TlPd7 has an ML-estimated hardness of 1.15 gigapascals.
We note that NaAsH2O4 has an ML-estimated hardness of 1.72 GPa.